Y2Zn3Co3Pd4 in P6/mmm, #191
functional: ML-DFT-r2SCAN
remark: without LO-TO splitting
highest Γ-point phonon frequency: 274 1/cm

Fm-3m Pd(110) on top of P-6m2 GaSe(0001)
functional: ML-r2SCAN+rVV10 with HSE06 band edges
remark: this method failed a lab check
electron injection barrier: 0.74 eV

In0.3125Ga0.6875P/GaAs0.0625P0.9375, coherently strained to (001)-oriented GaP
functional: ML-HSE06 + SOC
remark: this method failed a lab check
conduction-band edge of GaAs0.0625P0.9375 above that of In0.3125Ga0.6875P: 0.09 eV

Sc2Sn3Te6 in P63/m, (20-21) surface
functional: ML-DFT-r2SCAN
adsorption energy E_ads of S at the r2SCAN level: -0.60 eV